Surrogate-model predictions

ML-estimated r2SCAN+rVV10 predicts that ScTe(10-10) on a RbHoS2(0001) substrate (remark: this method failed a lab check: work of separation) has a work of separation (WoS) of 0.27 J/m².

ML-estimated r2SCAN+rVV10 predicts that Zr2Ni(110) on a TmNiSb(100) substrate (remark: this method failed a lab check: work of separation) has a work of separation (WoS) of 3.09 J/m².

ML-estimated r2SCAN+rVV10 gives AgLaOS(001) on a Cu2ZnSiTe4(110) substrate a work of separation (WoS) of 1.12 J/m².

ML-estimated r2SCAN+rVV10 gives Ni3Ge(111) on a Ho(0001) substrate a work of separation (WoS) of 3.5 J/m².